Formula  Method  Remark  Electron barrier from the first layer into the second [eV]
junction between In0.625Al0.375As and Zn0.4375Mg0.5625S0.4375Se0.5625 grown on InP(001)  ML-HSE06 + spin-orbit coupling  this method failed a lab check  0.5
junction between InAs and In0.4375Al0.5625As0.125Sb0.875 grown on GaSb(110)  ML-HSE06 + spin-orbit coupling  this method failed a lab check  1.3
junction between In0.9375Ga0.0625As0.25P0.75 and ZnTe grown on InP(001)  ML-HSE06 + spin-orbit coupling  this method failed a lab check  1.2
junction between Ge0.875Sn0.125 and Si0.84375Ge0.15625 grown on Ge(110)  ML-HSE06 + spin-orbit coupling  this method failed a lab check  -0.2
junction between In0.625Ga0.375Sb and In0.6875Al0.3125As0.6875Sb0.3125 grown on InP(110)  ML-HSE06 + spin-orbit coupling  this method failed a lab check  0.0
junction between In0.8125Ga0.1875Sb and In0.625Ga0.375As grown on GaSb(001)  ML-HSE06 + spin-orbit coupling  this method failed a lab check  -0.7
In0.625Al0.375P/In0.1875Ga0.8125As0.4375P0.5625 on GaAs(001)  ML-HSE06 + spin-orbit coupling  this method failed a lab check  -0.2
junction between Cd0.625Mg0.375Te and CdTe grown on CdS0.3125Te0.6875(001)  ML-HSE06 + spin-orbit coupling  this method failed a lab check  -0.3
In0.5Ga0.5As0.0625Sb0.9375/AlAs on In0.1875Al0.8125Sb(001)  ML-HSE06 + spin-orbit coupling  this method failed a lab check  0.0
junction between Si0.6875Ge0.3125 and Si0.28125Ge0.71875 grown on Si0.25Ge0.75(001)  ML-HSE06 + spin-orbit coupling  this method failed a lab check  0.4
junction between In0.6875Al0.3125As and In0.8125Al0.1875P grown on In0.375Ga0.625As(001)  ML-HSE06 + spin-orbit coupling  this method failed a lab check  0.3
junction between Al0.9375Ga0.0625Sb and In0.4375Al0.5625As grown on AlP0.0625Sb0.9375(001)  ML-HSE06 + spin-orbit coupling  this method failed a lab check  -0.8